Machine-learning estimates, not calculations

- monoclinic ZrO2 in P21/c, Sr at a site normally held by Zr adjacent to a single W atom replacing Zr: estimated HSE06 charge-conserving binding energy for Sr_Zr(-2) + W_Zr(-1) → Sr_Zr–W_Zr(-3) -0.23 eV
- cubic BAs in F-43m, single Sn atom replacing B paired with substitutional Mo on the B site at nearest-neighbour distance: ML-predicted HSE06 complex binding energy for total charge +3 -0.78 eV
- rutile SnO2, Mg at a site normally held by Sn adjacent to the F_O substitutional defect: ML-predicted HSE06 (remark: shallow levels aren't counted) position of the +1/0 level above the VBM 0.63 eV
- SnO, Fe interstitial, q = +3, tetragonal: surrogate r2SCAN diffusion barrier 0.73 eV
- bixbyite In2O3, O_In-W_In pair: ML-estimated HSE06 binding energy (positive if they attract) (Fermi level at mid-gap) 0.31 eV
- monoclinic HfO2, one B atom in place of a host Hf atom as a nearest neighbour of a single H interstitial: ML-predicted HSE06 pair binding energy at total charge 0 1.39 eV
- diamond cubic Si in Fd-3m, O interstitial next to a single O interstitial: surrogate HSE06 binding energy (positive if they attract) (O_i(0) + O_i(0) → O_i–O_i(0)) 0.64 eV
- rhombohedral LaAlO3, C on O's site next to a vacancy of O: ML-predicted HSE06 charge-conserving binding energy for C_O(-1) + v_O(+2) → C_O–v_O(+1) 0.94 eV
- orthorhombic Si2N2O, La_Si-Na_Si pair: ML-predicted HSE06 complex binding energy with E_F at the conduction band's bottom -3.74 eV
- InGaZnO4 in P2/m, silver atom occupying a gallium site next to an In_i interstitial, an ordered alloy: surrogate HSE06 (remark: shallow levels aren't counted) transition level above valence band (+2/+1) 0.25 eV
- β-Ga2O3 in C2/m, Na_Ga-F_i pair: surrogate HSE06 complex binding energy, Na_Ga(+1) + F_i(0) → Na_Ga–F_i(+1) 1.49 eV
- B1 MgO, P on O's site next to a vacancy of O: surrogate HSE06 (remark: shallow levels aren't counted) transition level below conduction band (+2/+1) 4.52 eV
- diamond (C), Sb replacing a C atom paired with Si in place of one C atom: ML-estimated HSE06 neutral-state association energy -2.56 eV
- bixbyite Y2O3, N interstitial directly beside Mo occupying one Y site: surrogate HSE06 pair binding energy at total charge -3 1.06 eV
- wurtzite BeO, As_Be-B_Be complex: surrogate HSE06 (remark: shallow levels aren't counted) ε(0/-2) above the valence band maximum 7.51 eV
- 4H-SiC, Ba on C's site next to S on C's site: ML-HSE06 binding energy of the neutral pair 2.88 eV
- anatase TiO2, Cl_O substitutional defect next to one Ga atom in place of a host Ti atom: estimated HSE06 stabilization energy of the pair in Cl_O(+3) + Ga_Ti(-1) → Cl_O–Ga_Ti(+2) 0.93 eV
- 2H-MoS2 in P63/mmc, Hf atom occupying a Mo site paired with Nb in place of one Mo atom: ML-predicted HSE06 pair binding energy (Hf_Mo(0) + Nb_Mo(-1) → Hf_Mo–Nb_Mo(-1)) -0.04 eV
- zinc-blende InP, B at a site normally held by In paired with Cd at a site normally held by In at nearest-neighbour distance: surrogate HSE06 energy gain upon B_In(0) + Cd_In(-1) → B_In–Cd_In(-1) 0.04 eV
- rhombohedral YOF, diffusing Be interstitials, q = +2: ML-r2SCAN long-range migration barrier 0.94 eV
- ZnSe in F-43m, Zn-site Ti with an adjacent Zn vacancy carrying total charge -2, zinc-blende: ML-predicted HSE06 diffusion barrier 1.56 eV
- zinc-blende GaAs, Te_As substitution next to interstitial chromium: ML-HSE06 pair binding energy (Te_As(+1) + Cr_i(0) → Te_As–Cr_i(+1)) 0.17 eV
- zircon (ZrSiO4), complex of substitutional P on the Si sublattice and W substituting for Si: estimated HSE06 fixed-charge binding energy for P_Si(-1) + W_Si(-2) → P_Si–W_Si(-3) 0.26 eV
- 2H-WSe2 in P63/mmc, vacancy of W next to interstitial vanadium (V, which isn't a vacancy): surrogate HSE06 hybrid DFT binding energy (positive if they attract) (v_W(-1) + vanadium_i(+1) → v_W–vanadium_i(0)) 2.51 eV
- α-Al2O3, interstitial Cu atom paired with an interstitial C atom at nearest-neighbour distance: ML-estimated HSE06 binding energy (positive if they attract) (C_i(0) + Cu_i(+1) → C_i–Cu_i(+1)) 1.05 eV
- α-quartz SiO2 in P3221, nearest-neighbour pair of substitutional I on the O site and one F atom in place of a host O atom: ML-predicted HSE06 (remark: shallow levels aren't counted) (0/-1) level measured from the valence band maximum 7.17 eV
- YF3 in Pnma, Br(i)(-1), orthorhombic: ML-predicted r2SCAN kinetic barrier to long-range diffusion 0.86 eV
- Cu2O in Pn-3m, N_O-Si_Cu complex: ML-estimated HSE06 neutral-state association energy 2.06 eV
- zinc-blende ZnS in F-43m, Mg_Zn-F_i pair: ML-estimated HSE06 fixed-charge binding energy (q = +1) 0.28 eV
- wurtzite ZnO, Hf_Zn-Y_Zn pair: ML-predicted HSE06 (remark: shallow levels aren't counted) +3/+2 level below the conduction band minimum 0.29 eV
- germanium, phosphorus replacing a germanium atom next to interstitial manganese: ML-predicted HSE06 (remark: shallow levels aren't counted) ε(+1/0) above the valence band maximum 0.61 eV
- CdTe, C_i carrying total charge -2, zinc-blende: estimated HSE06 migration barrier 1.05 eV